Estimates from a network trained on simulations for real and hypothetical materials (not calculations)

ZnInPSe in R3m, No. 160, (11-20) facet, from the bulk band edges; ML-HSE06; CBM depth below vacuum 4.1 eV
Ag3AlO6 in P-3m1; ML-r2SCAN; magnetic moment 0.00 μB/atom
Ba3AgTeO6Cl in P21/m, No. 11; ML-r2SCAN; predicted smallest direct band-gap energy E_g,dir 2.0 eV
CsSbTeO6 in P312, No. 149; ML-r2SCAN with spin–orbit coupling; energy separation of the spin-split conduction bands 0 meV